Surrogate-model predictions

surrogate HSE06 gives a B_Hf substitution paired with a Re atom occupying a Hf site in monoclinic HfO2 (P21/c) a pair binding energy (B_Hf(0) + Re_Hf(+3) → B_Hf–Re_Hf(+3)) of 0.71 eV.
ML-estimated HSE06 gives the nearest-neighbour pair of a single Ga interstitial and the Fe interstitial in wurtzite GaN a binding energy (positive if they attract) (Fermi level at the conduction band's bottom) of 0.96 eV.